| Crystal | Method | Electron barrier [eV] |
|---|---|---|
| tungsten(110)/Sn-terminated calcium stannate (010) stack | ML-r2SCAN+rVV10 with HSE06 band edges | 0.81 |
| titanium nitride (001)/lanthanum scandate (001) stack | ML-r2SCAN+rVV10 with HSE06 band edges | 1.67 |
| TiN(001) on PbWO4(101) (scheelite structure) | ML-r2SCAN+rVV10 with HSE06 band edges | 0.84 |
| gallium(010)/zinc aluminate (001) stack | ML-r2SCAN+rVV10 with HSE06 band edges | 2.58 |
| palladium(001)/lanthanum gallate (100) stack | ML-r2SCAN+rVV10 with HSE06 band edges | 2.60 |
| Bi(0001) on Bi2O3(010) (bismite structure) | ML-r2SCAN+rVV10 with HSE06 band edges | 1.39 |
| Cu3Au(111)/strontium stannate (001) stack | ML-r2SCAN+rVV10 with HSE06 band edges | 0.49 |
| nickel(111)/potassium bromide (110) stack | ML-r2SCAN+rVV10 with HSE06 band edges | 2.10 |
| cadmium(0001)/strontium molybdate (112) stack | ML-r2SCAN+rVV10 with HSE06 band edges | 0.90 |
| CuPd(110)/tantalum(V) nitride (110) stack | ML-r2SCAN+rVV10 with HSE06 band edges | 0.62 |
| tin(100)/calcium oxide (001) stack | ML-r2SCAN+rVV10 with HSE06 band edges | 2.56 |
| rhenium(0001)/calcium oxide (001) stack | ML-r2SCAN+rVV10 with HSE06 band edges | 2.47 |
| tin(100)/gallium phosphate (01−12) stack | ML-r2SCAN+rVV10 with HSE06 band edges | 2.42 |
| hafnium(0001)/disilicon dinitride oxide (010) stack | ML-r2SCAN+rVV10 with HSE06 band edges | 3.41 |
| thallium(0001)/yttrium fluoride (111) stack | ML-r2SCAN+rVV10 with HSE06 band edges | 3.65 |
| Cr(110) on Sn-ended CaSnO3(010) (orthorhombic perovskite structure) | ML-r2SCAN+rVV10 with HSE06 band edges | 0.63 |